compound; space group; system; theory; remark; trap depth E_c − E_t (0/-1) [eV]
Sb2Te3; R-3m; N on Te's site; ML-r2SCAN+rVV10 with HSE06 band edges; further charges may be stable; 0.43
Mg2GeO4; Fd-3m; B on O's site; ML-r2SCAN with HSE06 band edges; further charges may be stable; 1.09
Sr2CuO2Br; R-3m; strontium monovacancy (V(Sr)); ML-r2SCAN with HSE06 band edges; further charges may be stable; 3.11
Mg2SiS4; Pnma; substitutional iron on the magnesium site (Fe(Mg)); ML-r2SCAN with HSE06 band edges; further charges may be stable; 0.52
Pb2SnSiO6; P4mm; hydrogen interstitial (H(i)); ML-HSE06; further charges may be stable; 0.13
chalcopyrite InGaAs2; -; substitutional manganese on the indium site (Mn(In)); ML-DD-RSH-CAM; further charges may be stable; 0.74
Rb2SiS3; P-1; S on Si's site; ML-HSE06; further charges may be stable; 1.84
CaCdTe2; P-42_1m; substitutional nitrogen on the cadmium site (N(Cd)); ML-r2SCAN with HSE06 band edges; further charges may be stable; 1.23
CuP2Se; Pbca; As on Se's site; ML-r2SCAN+rVV10 with HSE06 band edges; further charges may be stable; 0.80
GeSiO4; P3121; F on O's site; ML-HSE06; further charges may be stable; 1.97
Na3Ag3As2; R-3m; silver antisite on the sodium site (Ag(Na)); ML-r2SCAN+rVV10 with HSE06 band edges; further charges may be stable; 0.01
GdY7Si8O28; C2/m; Si vacancy; ML-r2SCAN with HSE06 band edges; further charges may be stable; 3.88
MgZn2Se3; Cc; substitutional chromium on the magnesium site (Cr(Mg)); ML-r2SCAN with HSE06 band edges; further charges may be stable; 0.48
W7ZrSe16; P-6m2; Se vacancy; ML-HSE06; further charges may be stable; 0.36
CaTiSO6; P312; substitutional vanadium on the titanium site; ML-HSE06; further charges may be stable; 1.17
iron thioaluminate; I-4; substitutional oxygen on the sulfur site (O(S)); ML-HSE06; further charges may be stable; 0.21